Machine-learning estimates, not calculations

{"compound": "I4/mcm Co2B(101) on P6/mmm CoSn(20-21)", "method": "ML-estimated r²SCAN+rVV10", "work of separation [J/m²]": 3.24}
{"compound": "tetragonal Ti5Te4(100) with a 1T'-MoTe2(001) overlayer", "method": "ML-estimated r²SCAN+rVV10", "work of separation [J/m²]": 0.21}
{"compound": "trigonal Ti2O(0001) with an orthorhombic ZrSi(010) overlayer", "method": "ML-estimated r²SCAN+rVV10", "work of separation [J/m²]": 4.39}
{"compound": "Fd-3m YRh2(110) on Cmcm Hf3AlN(010)", "method": "ML-estimated r²SCAN+rVV10", "work of separation [J/m²]": 4.63}
{"compound": "P4/mmm MnAl(001) on Pm-3m SrZrO3(110)", "method": "ML-estimated r²SCAN+rVV10", "remark": "this method failed a lab check: work of separation", "work of separation [J/m²]": 1.67}
{"compound": "orthorhombic PtGe(001) with an orthorhombic FeAl3Si2(100) overlayer", "method": "ML-estimated r²SCAN+rVV10", "work of separation [J/m²]": 2.25}
{"compound": "Ni(111) in contact with Ti-terminated Ti2AlN(0001) (211 MAX structure)", "method": "ML-estimated r²SCAN+rVV10", "remark": "this method has passed no lab check, and failed one on pairs that react", "work of separation [J/m²]": 5.64}
{"compound": "fcc Co(111) with an orthorhombic W2C(010) overlayer", "method": "ML-estimated r²SCAN+rVV10", "work of separation [J/m²]": 4.86}
{"compound": "orthorhombic Fe3Al2Si4(001) with a hexagonal Tm(0001) overlayer", "method": "ML-estimated r²SCAN+rVV10", "work of separation [J/m²]": 3.87}
{"compound": "cubic KBr(100) with a trirutile MgTa2O6(100) overlayer", "method": "ML-estimated r²SCAN+rVV10", "work of separation [J/m²]": 0.46}
{"compound": "P-3m1 SrMg2Sb2(0001) on Fm-3m SrF2(111)", "method": "ML-estimated r²SCAN+rVV10", "work of separation [J/m²]": 0.61}
{"compound": "orthorhombic SrCaGe(001) with a cubic HoTl(110) overlayer", "method": "ML-estimated r²SCAN+rVV10", "remark": "this method failed a lab check: work of separation", "work of separation [J/m²]": 1.26}